Learned estimates of DFT results for materials that may not exist.

ML-r2SCAN+U gives O₇₂SbTa₁₅Zn₃₂ (P3, No. 143) an estimated energy band gap of 3.5 eV.